ML estimates for known or invented materials (not simulated directly)

## ZrInS2O8 (#12), (20-1)-oriented surface, from the bulk band edges
ML-DFT (r2SCAN) results
VBM depth below vacuum: 6.79 eV

## Fe2InI8 (Cm), (211) surface, from the bulk band edges
ML-r²SCAN+U+rVV10 results
VBM depth below vacuum: 6.38 eV

## Ba4MnO6 (R-3c), (01-12) surface, from the bulk band edges
ML-hybrid DFT (HSE06) results
VBM depth below vacuum: 2.73 eV

## cubic double perovskite strontium nickel molybdate, (111)-oriented surface, from the bulk band edges
ML-hybrid DFT (HSE06) results
VBM depth below vacuum: 5.50 eV

## K12Bi3As3Au6Kr2 (#4), (102)-oriented surface, from the bulk band edges
ML-hybrid DFT (HSE06) results
VBM depth below vacuum: 3.03 eV

## LaCoSeO6 (P-31c), (10-10) surface, from the bulk band edges
ML-r²SCAN+U results
VBM depth below vacuum: 6.63 eV

## YMoN3 (R3c), (11-20) surface, from the bulk band edges
ML-hybrid DFT (HSE06) results
VBM depth below vacuum: 6.42 eV

## Zr4O5N2 (C2/m), (021) surface, from the bulk band edges
ML-r²SCAN+U results
VBM depth below vacuum: 6.13 eV

## ZrAcO2N (#33), (010)-oriented surface, from the bulk band edges
ML-DFT (r2SCAN) results
VBM depth below vacuum: 4.34 eV

## Cr2BaO4 (#62), (210)-oriented surface, from the bulk band edges
ML-hybrid DFT (HSE06) results
VBM depth below vacuum: 5.26 eV

## VCu2LiS4 (#40), (010)-oriented surface, from the bulk band edges
ML-DFT (r2SCAN) results
VBM depth below vacuum: 5.23 eV

## Ba7Si6Te19 (R-3m), (10-14) surface, from the bulk band edges
ML-hybrid DFT (HSE06) results
VBM depth below vacuum: 4.95 eV

## lithium yttrium molybdate (LiYMo2O8) (#13), (100)-oriented surface, from the bulk band edges
ML-DFT (r2SCAN) results
VBM depth below vacuum: 7.69 eV

## WMgO3F2 (#11), (001)-oriented surface, from the bulk band edges
ML-hybrid DFT (HSE06) results
VBM depth below vacuum: 10.13 eV

## strontium stannate (SrSnO3) (#15), (111)-oriented surface, from the bulk band edges
ML-DFT (r2SCAN) results
VBM depth below vacuum: 6.22 eV

## lithium titanyl arsenate (LiTiO(AsO4)) (#62), (102)-oriented surface, from the bulk band edges
ML-DFT (r2SCAN) results
VBM depth below vacuum: 7.90 eV

## MoTiO4F2 (#6), (100)-oriented surface, from the bulk band edges
ML-r²SCAN+rVV10 results
VBM depth below vacuum: 9.12 eV

## Ag2Al2SiS6 (Cc), (42-1) surface, from the bulk band edges
ML-hybrid DFT (HSE06) results
VBM depth below vacuum: 6.85 eV

## Cu2Ge2O5 (P2/m), (001) surface, from the bulk band edges
ML-DFT (r2SCAN) results
VBM depth below vacuum: 5.06 eV

## CrAgF6 (#148), (01-12)-oriented surface, from the bulk band edges
ML-hybrid DFT (HSE06) results
VBM depth below vacuum: 9.55 eV

## AgCs5As2 (#166), (02-21)-oriented surface, from the bulk band edges
ML-r²SCAN+rVV10 results
VBM depth below vacuum: 1.83 eV

## ordered Ga0.25Al0.75Sb (#215), (210)-oriented surface, from the bulk band edges
ML-r²SCAN+rVV10 results
VBM depth below vacuum: 4.81 eV

## CaTiO3 (R-3), (0001) surface, from the bulk band edges
ML-DFT (r2SCAN) results
VBM depth below vacuum: 4.06 eV

## CsSb2F7 (#15), (010)-oriented surface, from the bulk band edges
ML-DFT (r2SCAN) results
VBM depth below vacuum: 7.19 eV

## GaPdAgO4 (#74), (001)-oriented surface, from the bulk band edges
ML-DFT (r2SCAN) results
VBM depth below vacuum: 5.37 eV

## TlNaS2 (#166), (10-11)-oriented surface, from the bulk band edges
ML-r²SCAN+rVV10 results
VBM depth below vacuum: 5.23 eV

## SrCsBO3 (#14), (10-1)-oriented surface, from the bulk band edges
ML-DFT (r2SCAN) results
VBM depth below vacuum: 3.81 eV

## Zn2GeSiP4 (#82), (100)-oriented surface, from the bulk band edges
ML-DFT (r2SCAN) results
VBM depth below vacuum: 5.55 eV

## RbZnF4·2H2O (#15), (10-1)-oriented surface, from the bulk band edges
ML-hybrid DFT (HSE06) results
VBM depth below vacuum: 8.36 eV

## Ti2Co2O7 (#227), (100)-oriented surface, from the bulk band edges
ML-DFT (r2SCAN) results
VBM depth below vacuum: 7.28 eV

## Sr3TeO4I2 (#38), (017)-oriented surface, from the bulk band edges
ML-hybrid DFT (HSE06) results
VBM depth below vacuum: 6.04 eV

## C18H10F4 (#2), (001)-oriented surface, from the bulk band edges
ML-DFT (r2SCAN) results
VBM depth below vacuum: 5.84 eV